aluminum gallium iron oxide (Al₂Ga₉Fe₄O₃) [R3̄m]; ML-DFT-r2SCAN; bulk modulus: 109 GPa
iron gallium boride (FeGaB) [I4₁/amd]; ML-r2SCAN, from the Fermi surface; mean plasma frequency: 2.1 eV
bilayer SnSeS; ML-r2SCAN+rVV10 (remark: this method failed a lab check); work of separation: 0.25 J/m²
cesium gold iodide (CsAuI₆) [P1̄]; ML-r2SCAN+rVV10; estimated band gap: 0.9 eV
GeTiO₄(1 1 1̄) surface [P2/c], from the bulk band edges; ML-DFT-r2SCAN; ionization energy: 8.0 eV
Sb₂Se₃ [Fddd], Ge_Se center; an ML model of the study of a defect (r2SCAN, against HSE06's band edges) (remark: further charges may be stable); defect's formation energy in mid-gap, under the growth that favours it: 1.3 eV
Sr2Nb2O7 [Ima2], (010) surface; ML-DFT-r2SCAN; ionization energy: 6.6 eV
Ge2O3 [P21/c]; ML-r2SCAN+U (remark: without LO-TO splitting); highest zone-center phonon: 835 cm⁻¹
F-43m AlAs(110) on Cmcm Sr2Ta2O7(010), fit 2; ML-r2SCAN+rVV10 with HSE06 band edges; valence offset (film less substrate): 3.7 eV
Sc₂EuLaCa₆O₁₂ [Ama2], temperature: 300 K; ML-DFT-r2SCAN; isotopically pure lattice thermal conductivity: 2.8 W/(m K)
lanthanum niobium oxide (LaNbO₄) [C2/m], La–Nb antisite pair, charge: 0; ML-DFT-r2SCAN; energy to exchange two nearby atoms: 3.0 eV
TiB2 on InGaP2(110); ML-DFT-r2SCAN; interface energy: 1.9 J/m²
amorphous Cu62Co20H18; ML-DFT-r2SCAN (remark: a learned potential made the glass; the modulus is about 15% above a fully relaxed glass's); Young's modulus: 92 GPa
scandium cobalt phosphide (ScCoP) [P2₁/m], (0 1 2) surface plane; ML-DFT-r2SCAN; work function: 3.6 eV
gallium bismuth tungsten oxide (Ga₁₈Bi₂WO₄₀) [P3₁]; ML-DFT-r2SCAN; estimated band gap: 1.0 eV
body-centered cubic Ta, Sb in dilute solid solution; ML-DFT-r2SCAN; heat of solution from its element: -0.5 eV